Machine-learning estimates, not calculations

Crystal  Space group  System  Functional  Pair binding energy for ($\mathrm{Al_{Hf}}$–$\mathrm{Sr_{Hf}}$)$^{0}$ from $\mathrm{Al_{Hf}}^{0}$ + $\mathrm{Sr_{Hf}}^{0}$ (positive means attraction) [eV]
monoclinic HfO$_{2}$  No. 14  complex of Al on the Hf site and Sr on the Hf site  estimated HSE06  1.73